{"formula": "Y2AlAu3", "sg": "P4/mmm", "xc": "ML-r2SCAN meta-GGA", "plasma energy [eV]": 5.29}
{"formula": "cubic InP(110) with a rhombohedral Sr2NBr(10-14) overlayer, coincidence cell 2", "xc": "ML-r2SCAN+rVV10 with HSE06 band edges", "valence band discontinuity ΔEv (positive if higher in Sr2NBr) [eV]": -0.20}